Properties predicted by machine learning for materials that may not exist (not simulated directly):

compound & symmetry & functional & Fermi-level density of states [per eV per atom] \\
\hline
Pb$_{5}$Te$_{4}$ & P-31m & ML-r2SCAN+rVV10 & 0.0363 \\